# A fitted model's guesses for possibly hypothetical materials (not calculations)

ML-r²SCAN+rVV10 gives C16H30P2O4 (C2) a minimum phonon thermal conductivity of 0.99 W/m·K. ML-r²SCAN predicts that scandium manganese silicide (Sc2MnSi) (Amm2) (remark: probably metallic, and in good metals electrons carry most of the heat) has a minimum phonon thermal conductivity of 1.05 W/m·K. ML-r²SCAN predicts that Sr2CoGaAsO3 (P4/nmm) (remark: probably metallic, and in good metals electrons carry most of the heat) has a minimum phonon thermal conductivity of 1.10 W/m·K. ML-r²SCAN+U gives Ni3SF5 (P1) a minimum phonon thermal conductivity of 1.10 W/m·K.